Machine-learning estimates, not calculations

NbGe₂(0001) deposited on KLaO₂(0001) by ML-predicted r2SCAN+rVV10 (remark: this method failed a lab check: work of separation) → separation work 0.35 J/m2